crystal & method & density-of-states mass of conduction electrons [m₀] \\
\hline
cubic Mg₃B₇O₁₃Br & ML-r2SCAN & 0.5 \\